| formula | space group | case | method | remark | result |
|---|---|---|---|---|---|
| glassy aluminum silicon strontium oxynitride (Si/(Al+Si+Sr) = 0.35, Sr/(Al+Si+Sr) = 0.12, N/(N+O) = 0.22) | - | - | ML-r²SCAN | a learned potential made the glass | predicted gap with tail states 3.43 eV |
| glassy hafnium yttrium oxynitride (Y/(Hf+Y) = 0.13, N/(N+O) = 0.14) | - | - | ML-r²SCAN with HSE06's shift | a learned potential made the glass; this method failed a lab check | predicted Tauc gap 4.14 eV |
| glassy Ag₀.₂₂Nb₀.₁₄Te₀.₂₄Se₀.₄ | - | - | ML-r²SCAN+rVV10 | a learned potential made the glass | Young's modulus 30.9 GPa |
| C7H10Ag2 | P21/c | H vacancy | ML-DD-RSH-CAM | further charges may be stable | transition level above valence band (0/-1) 4.04 eV |
| Cu(Tc) alloy at 650 K | - | - | ML-r²SCAN | - | free energy of segregation to grain boundaries -0.30 eV |
| gallium nitride (101̄0) [P6₃mc] with a lanthanum zirconate (110) [Fd3̄m] overlayer, fit 2 | - | - | ML-r²SCAN+rVV10 | this method failed a lab check | work of separation 1.18 J/m² |
| Rb8Nd7ScS16 | Cc | - | ML-r²SCAN and r²SCAN+rVV10 | - | static dielectric constant 12.8 |
| lanthanum tristannide | No. 194 | - | ML-PBEsol+SOC | - | phonon-limited resistivity at 300 K 29.2 μΩ cm |